Machine-learning estimates, not calculations

{"compound": "cerium(111)/calcium molybdate (112) interface", "method": "estimated r²SCAN+rVV10", "remark": "this method failed a lab check: a work of adhesion's change between two substrates", "work of separation [J/m²]": 2.05}
{"compound": "P6222 NbSi2(10-10) on P4/nmm BiOBr(001)", "method": "estimated r²SCAN+rVV10", "remark": "this method failed a lab check: work of separation", "work of separation [J/m²]": 0.75}